Machine-learning estimates, not calculations

Task: estimate the estimated HSE06 hybrid DFT result for the Sn–B complex (Sn_Al–B_Al) in sapphire (Al2O3).
Answer: binding energy of the complex (energy cost of separating the pair) for (B_Al-Sn_Al) (q = +2) formed from B_Al (q = +1) + Sn_Al (q = +1) -0.03 eV

Q: What does surrogate HSE06 hybrid DFT give for the vacancy–Al complex (V_Hf–Al_Hf) in monoclinic HfO2?
A: The binding energy of the complex (energy cost of separating the pair) for (Al_Hf-V_Hf) (q = 0) formed from Al_Hf (q = 0) + V_Hf (q = 0) is 1.17 eV.

Task: estimate the ML-HSE06 hybrid DFT result for the Cl–As complex (Cl_i–As_Zr) in baddeleyite (ZrO2).
Answer: binding energy of the complex (energy cost of separating the pair) for (As_Zr-Cl_i) (q = +1) formed from As_Zr (q = +1) + Cl_i (q = 0) 0.6 eV

Task: estimate the ML-HSE06 hybrid DFT result for the Pt–Ge complex (Pt_Si–Ge_Si) in Si-I (remark: shallow levels aren't counted).
Answer: (2+/+) level relative to the valence band maximum 0.01 eV

Task: estimate the ML-estimated HSE06 hybrid DFT result for the N–Sc complex (N_i–Sc_Si) in 4H-SiC.
Answer: binding energy of the complex (energy cost of separating the pair) for (Sc_Si-N_i) (q = -1) formed from Sc_Si (q = -1) + N_i (q = 0) 0.58 eV

Task: estimate the estimated HSE06 hybrid DFT result for the P–Mo complex (P_Ga–Mo_Ga) in wurtzite GaN (P63mc) (remark: shallow levels aren't counted).
Answer: (5+/4+) level relative to the valence band maximum 0.07 eV